Properties predicted by machine learning for materials that may not exist:

When a TiSi₂(111) (Fddd)/AgSbF₆(110) (Ia3̄) Schottky contact is calculated with ML-r2SCAN+rVV10 with HSE06 band edges (remark: this method failed a lab check), the n-SBH is 0.8 eV.
We ran ML-r2SCAN+rVV10 on GeTe(112̄0) (R3m) with a Si₃N₄(101̄0) (P31c) overlayer (remark: this method failed a lab check) and found that its work of separation W_sep is 1.4 J m-2.
We ran ML-r²SCAN on the (0001) surface of Y₂MoMnSi₂C (R3) and found that its WF is 3.0 eV.
We ran ML-HSE06 with spin-orbit coupling where it matters, over all directions on Sr₅Si₂N₆ (C2/m) and found that its average electron effective mass is 0.4 mₑ.